Surrogate-model predictions

Q: What does ML-estimated HSE06 give for a nearest-neighbor pair of interstitial Ni and substitutional C on the Ga sublattice in wurtzite GaN?
A: The binding energy (positive if they attract) (between neutral defects) is 1.54 eV.

Q: What does estimated HSE06 give for a Be atom at an interstitial site beside substitutional B on the Mg sublattice in rock-salt MgO (remark: shallow levels aren't counted)?
A: The transition level above valence band (0/-1) is 6 eV.

Task: estimate the ML-estimated HSE06 result for Ba on Zr's site next to interstitial Co in zircon (ZrSiO4).
Answer: defect-pair binding energy for Ba_Zr(-2) + Co_i(+2) → Ba_Zr–Co_i(0) 2.05 eV

Q: What does ML-HSE06 give for the nearest-neighbour pair of I substituting for O and an interstitial O atom in monoclinic HfO2?
A: The energy gain upon I_O(+1) + O_i(0) → I_O–O_i(+1) is 1.28 eV.

Q: What does surrogate HSE06 give for the Be_Zn-Cl_i pair in wurtzite ZnO?
A: The binding energy (positive if they attract) (Be_Zn(0) + Cl_i(+1) → Be_Zn–Cl_i(+1)) is 0.58 eV.

Q: What does surrogate HSE06 give for a W_C substitution next to Zn substituting for C in 4H-SiC (P63mc) (remark: shallow levels aren't counted)?
A: The 0/-1 thermodynamic level below the CBM is 0.56 eV.

Task: estimate the surrogate HSE06 result for an In_Hf substitution next to a Hf vacancy in Hf0.5Zr0.5O2 in hafnia's polar orthorhombic form, with Hf and Zr in alternate (001) planes (remark: shallow levels aren't counted).
Answer: -3/-5 ionization level above the VBM 2.17 eV

Task: estimate the estimated r2SCAN result for Te_F bound to a nearest-neighbour F vacancy with charge 0 in CaF2 (Fm-3m) (fluorite-type).
Answer: diffusion barrier 2.2 eV

Q: What does estimated HSE06 give for the nearest-neighbour configuration of Si occupying one Ge site and Co at an interstitial site in quartz-type GeO2?
A: The energy lowering upon pairing, Si_Ge(0) + Co_i(-1) → Si_Ge–Co_i(-1) is 0.25 eV.

Task: estimate the estimated HSE06 result for the F_i-Li_i complex in diamond cubic Si (Fd-3m) (remark: shallow levels aren't counted).
Answer: transition level above valence band (+2/0) 0.29 eV

Q: What does ML-predicted HSE06 give for the Sn_Ga-Y_In pair in crystalline InGaZnO4, with Ga and Zn ordered in rows?
A: The pair binding energy (Sn_Ga(+1) + Y_In(0) → Sn_Ga–Y_In(+1)) is 0.03 eV.

Q: What does surrogate HSE06 give for the nearest-neighbour pair of one Ni atom in an interstitial position and one F atom in an interstitial position in c-In2O3?
A: The binding energy evaluated at the conduction band's bottom is 0.48 eV.